Machine-learning estimates, not calculations

crystal  symmetry  case  functional  result
rhombohedral LaAlO3  No. 167  Ga(O)-F(O) complex  surrogate HSE  binding energy (F(O)[+1] + Ga(O)[+3] ⇌ (F(O)–Ga(O))[+4], isolated defects minus complex) -0.14 eV
3C-SiC  -  P(Si)-Mg(Si) complex  ML-predicted HSE  binding energy (Mg(Si)[−2] + P(Si)[+1] ⇌ (Mg(Si)–P(Si))[−1], isolated defects minus complex) 1.02 eV
wurtzite AlN  P63mc  Ga on Al's site next to Sn on Al's site  ML-HSE  binding energy (Ga(Al)[0] + Sn(Al)[−1] ⇌ (Ga(Al)–Sn(Al))[−1], isolated defects minus complex) 0.06 eV
wurtzite ZnO  P63mc  Be on Zn's site next to S on O's site  ML-predicted HSE  binding energy (Fermi energy at the conduction band edge, isolated defects minus complex) 0.25 eV
zinc-blende GaSb  -  Zn(Ga)-K(Ga) complex  ML-predicted HSE  binding energy (neutral pair from neutral constituents, isolated defects minus complex) 0.28 eV
hexagonal La2O3  No. 164  C(La)-Be(La) complex  ML-predicted HSE  binding energy (Fermi energy at the conduction band edge, isolated defects minus complex) -0.49 eV
zinc-blende SiGe  No. 216  O(i)-N(Ge) complex, an ordered alloy  ML-predicted HSE  binding energy (N(Ge)[−1] + O(i)[0] ⇌ (N(Ge)–O(i))[−1], isolated defects minus complex) 0.97 eV
InGaZnO$_{4}$  P2/m, No. 10  O-site As adjacent to Zn-site K, long-range-ordered alloy  ML-estimated HSE  binding energy (As(O)[−1] + K(Zn)[−1] ⇌ (As(O)–K(Zn))[−2], isolated defects minus complex) -0.39 eV